# Predictions of a model fitted to DFT for materials that may not exist

We ran ML-r2SCAN on tetragonal Ga<sub>2</sub>Al<sub>4</sub>RhSm (P4/mmm) and found that its reflectance (λ = 650 nm) is 55 %. When monoclinic Sn<sub>8</sub>C<sub>2</sub>N<sub>3</sub> (C2/m) is calculated with ML-r2SCAN, the reflectance (λ = 650 nm) is 47 %. We ran ML-r2SCAN on orthorhombic Zn<sub>3</sub>Ca<sub>4</sub>Si (Pmm2) and found that its reflectance (λ = 650 nm) is 60 %. We ran ML-r2SCAN on Zr6As2Sb (C2/m) and found that its reflectance (λ = 650 nm) is 54 %. When Al6GaSi8Pt21Au4 (P-43m) is calculated with ML-r2SCAN, the reflectance (λ = 650 nm) is 55 %. When tetragonal SrZnAu<sub>2</sub>Ba (I-4m2) is calculated with ML-r2SCAN, the reflectance (λ = 650 nm) is 61 %. We ran ML-r2SCAN on Pd6Cu5Ga (Cmmm) and found that its reflectance (λ = 650 nm) is 64 %. When rhombohedral InMgCa<sub>6</sub> (R-3m) is calculated with ML-r2SCAN, the reflectance (λ = 650 nm) is 72 %. When InGa2Ni4Au4 (Pmm2) is calculated with ML-r2SCAN, the reflectance (λ = 650 nm) is 59 %. When orthorhombic Th<sub>3</sub>PS<sub>2</sub> (Immm) is calculated with ML-r2SCAN, the reflectance (λ = 650 nm) is 63 %. When Al3Cu2RhAu3 (P63/mcm) is calculated with ML-r2SCAN, the reflectance (λ = 650 nm) is 64 %. When Hf2Se3 (C2/m) is calculated with ML-r2SCAN, the reflectance (λ = 650 nm) is 39 %. We ran ML-r2SCAN on trigonal Fe<sub>4</sub>VTa<sub>14</sub>Sr<sub>7</sub> (P3m1) and found that its reflectance (λ = 650 nm) is 52 %. We ran ML-r2SCAN on monoclinic Ru<sub>4</sub>Hf<sub>3</sub>Ge (C2/m) and found that its reflectance (λ = 650 nm) is 52 %. We ran ML-r2SCAN on monoclinic Zn<sub>4</sub>Au<sub>2</sub>Sc<sub>3</sub> (C2/m) and found that its reflectance (λ = 650 nm) is 58 %. We ran ML-r2SCAN on TbIr2Si2 (P4/nmm) and found that its reflectance (λ = 650 nm) is 53 %. When cubic NiAgYSr (F-43m) is calculated with ML-r2SCAN, the reflectance (λ = 650 nm) is 52 %. When rhombohedral Ga<sub>2</sub>Co<sub>4</sub>MnV (R-3m) is calculated with ML-r2SCAN, the reflectance (λ = 650 nm) is 54 %. We ran ML-r2SCAN+rVV10 on monoclinic Be<sub>4</sub>Pu<sub>4</sub>F<sub>5</sub> (C2/m) and found that its reflectance (λ = 650 nm) is 41 %. We ran ML-r2SCAN on tetragonal Dy<sub>2</sub>Cu<sub>2</sub>AsO<sub>2</sub>Mo (P4mm) and found that its reflectance (λ = 650 nm) is 34 %. We ran ML-r2SCAN on cubic Ni<sub>12</sub>VSi<sub>3</sub> (Im-3m) and found that its reflectance (λ = 650 nm) is 70 %. When La3Ta3NiC5 (P21) is calculated with ML-r2SCAN, the reflectance (λ = 650 nm) is 48 %. When monoclinic Pt<sub>3</sub>Sr<sub>2</sub>Si<sub>5</sub> (Pm) is calculated with ML-r2SCAN, the reflectance (λ = 650 nm) is 52 %. When hexagonal Zn<sub>3</sub>PtAu<sub>2</sub>La<sub>3</sub> (P-62m) is calculated with ML-r2SCAN, the reflectance (λ = 650 nm) is 60 %.